Surrogate-model predictions (not first-principles results).

Q: What does ML-r2SCAN meta-GGA give for NiPt₂Pd₆ (C2/m)?
A: The plasma energy is 5.0 eV.

Task: estimate the ML-r2SCAN meta-GGA result for Ta₄SiC₂ (Cmcm).
Answer: electron-phonon resistivity at 300 K 54 micro-ohm cm